{"formula": "Ba6Au3Bi", "sg": "P21/m", "case": "(100) surface", "xc": "ML-r2SCAN", "surface formation energy [J/m^2]": 0.39}
{"formula": "ThHgP2", "sg": "P21/c", "case": "(010) surface", "xc": "ML-r2SCAN", "surface formation energy [J/m^2]": 0.77}
{"formula": "YRhAl2", "sg": "R-3", "case": "(11-20) surface", "xc": "ML-r2SCAN", "surface formation energy [J/m^2]": 1.45}
{"formula": "IrBeB3", "sg": "Pmn21", "case": "(010) surface", "xc": "ML-r2SCAN", "surface formation energy [J/m^2]": 2.28}
{"formula": "Ca7Bi3", "sg": "I4/mmm", "case": "(101) surface", "xc": "ML-r2SCAN+rVV10", "surface formation energy [J/m^2]": 0.65}
{"formula": "AuGeP", "sg": "P21/c", "case": "(001) surface", "xc": "ML-r2SCAN+rVV10", "surface formation energy [J/m^2]": 1.07}
{"formula": "Zn5CN2", "sg": "I-4m2", "case": "(101) surface", "xc": "ML-r2SCAN+rVV10", "surface formation energy [J/m^2]": 0.93}
{"formula": "BaZnSi", "sg": "I41md", "case": "(114) surface", "xc": "ML-r2SCAN", "surface formation energy [J/m^2]": 0.74}
{"formula": "Pr2Co2SnC", "sg": "Immm", "case": "(110) surface", "xc": "ML-r2SCAN", "surface formation energy [J/m^2]": 1.22}
{"formula": "PdSnS3", "sg": "Pbam", "case": "(201) surface", "xc": "ML-r2SCAN+rVV10", "surface formation energy [J/m^2]": 0.27}
{"formula": "Sn4Ag2In5", "sg": "P2/m", "case": "(102) surface", "xc": "ML-r2SCAN", "surface formation energy [J/m^2]": 0.41}
{"formula": "Be9SnGe8As18", "sg": "I-4", "case": "(102) surface", "xc": "ML-r2SCAN", "surface formation energy [J/m^2]": 0.94}
{"formula": "Ca2PaNpO8", "sg": "P2/m", "case": "(001) surface", "xc": "ML-r2SCAN", "surface formation energy [J/m^2]": 0.70}
{"formula": "CeTh3S8", "sg": "I4/mmm", "case": "(103) surface", "xc": "ML-r2SCAN", "surface formation energy [J/m^2]": 0.64}
{"formula": "ZrTaSbO6", "sg": "P-3m1", "case": "(10-12) surface", "xc": "ML-r2SCAN", "surface formation energy [J/m^2]": 0.43}
{"formula": "V3MoN4", "sg": "P-4m2", "case": "(111) surface", "xc": "ML-r2SCAN", "surface formation energy [J/m^2]": 2.27}
{"formula": "K5NaCe2(SO4)6", "sg": "C2/m", "case": "(010) surface", "xc": "ML-r2SCAN+U+rVV10", "surface formation energy [J/m^2]": 0.48}
{"formula": "KYMo2O8", "sg": "Pbcn", "case": "(021) surface", "xc": "ML-r2SCAN", "surface formation energy [J/m^2]": 0.39}
{"formula": "Ag8Zn3Sc4TiF28", "sg": "Pm", "case": "(100) surface", "xc": "ML-r2SCAN", "surface formation energy [J/m^2]": 0.42}
{"formula": "NiV2O6", "sg": "P-1", "case": "(21-1) surface", "xc": "ML-r2SCAN+U+rVV10", "surface formation energy [J/m^2]": 0.83}
{"formula": "Cu2RhSb", "sg": "F-43m", "case": "(110) surface", "xc": "ML-PBEsol", "surface formation energy [J/m^2]": 1.04}
{"formula": "Mn2In", "sg": "P63/mmc", "case": "(10-10) surface", "xc": "ML-r2SCAN", "surface formation energy [J/m^2]": 1.13}
{"formula": "Pd4Au5", "sg": "I4/mmm", "case": "(101) surface", "xc": "ML-r2SCAN", "surface formation energy [J/m^2]": 1.41}
{"formula": "Mn4GeB", "sg": "P4/nbm", "case": "(101) surface", "xc": "ML-r2SCAN", "surface formation energy [J/m^2]": 1.67}